Estimates for ideal, clean interfaces

Crystal	Method	Remark	Work of separation [J/m²]
Ni(001) bonded to 4H-type SiC(101̄0)	ML-r2SCAN+rVV10	this method failed its lab check	3.84
P63/mmc Ru(10-11) on P4/nmm InBi(001)	ML-r2SCAN+rVV10	-	2.51
C2/c Ta6S(100) on P42/mnm MoO2(100)	ML-r2SCAN+rVV10	-	2.55
P63/mmc Ti2AlN(10-10) on P21/c Bi2O3(010)	ML-r2SCAN+rVV10	this method failed a lab check: work of separation	1.07